Surrogate-model predictions

zinc-blende GaAs (F-43m), F_As-Fe_Ga complex
functional: surrogate HSE06
charge-conserving binding energy for F_As(0) + Fe_Ga(-1) → F_As–Fe_Ga(-1): 0.7 eV

m-ZrO2, P substituting for O in the first coordination shell of substitutional Ti on the Zr site
functional: ML-HSE06
remark: shallow levels aren't counted
transition level above valence band (+3/-1): 2.68 eV

ferroelectric orthorhombic HfO2, Ta in place of one Hf atom paired with W in place of one Hf atom
functional: surrogate HSE06
complex binding energy, Ta_Hf(-1) + W_Hf(-3) → Ta_Hf–W_Hf(-4): 0.31 eV

β-Ga2O3, Mo_Ga-Sc_Ga pair
functional: ML-estimated HSE06
binding energy of the complex formed via Mo_Ga(0) + Sc_Ga(0) → Mo_Ga–Sc_Ga(0): 0.05 eV

Si (Fd-3m), Sc migration by the vacancy mechanism, diamond-cubic, on Si's site, paired with a vacancy of Si, charge +1
functional: surrogate r2SCAN
hopping barrier for long-range diffusion: 2 eV

wurtzite AlN, As on N's site next to Ga on Al's site
functional: ML-estimated HSE06
remark: shallow levels aren't counted
ε(+2/+1) − E_V: 0.72 eV

alpha-quartz SiO2, vacancy on the O sublattice and an extra F atom between lattice sites side by side
functional: ML-HSE06
remark: shallow levels aren't counted
ε(+1/-1) referenced to the valence band edge: 4.61 eV

rhombohedral LaAlO3, H_i defect and an interstitial Co atom side by side
functional: ML-HSE06
remark: shallow levels aren't counted
(+3/+2) level measured from the valence band maximum: 2.25 eV

wurtzite GaN, Nb on Ga's site next to S on N's site
functional: ML-HSE06
binding energy (attraction positive) for Nb_Ga(+1) + S_N(+1) → Nb_Ga–S_N(+2): -0.42 eV

crystalline InGaZnO4, with Ga and Zn ordered in rows, Ta interstitial in charge state +3
functional: ML-r2SCAN
activation energy for migration: 1.11 eV

TiO2, Be_Ti–V_Ti complex carrying total charge -6, rutile
functional: ML-estimated r2SCAN
migration enthalpy: 1.42 eV

ZrSiO4, +1 state of Ti_i, zircon-type
functional: estimated r2SCAN
kinetic barrier to long-range diffusion: 0.64 eV